{"compound": "monoclinic BaRh2P2(11-1) slab", "space_group": "C2/c, No. 15", "method": "ML-DFT-r2SCAN", "work function [eV]": 3.22}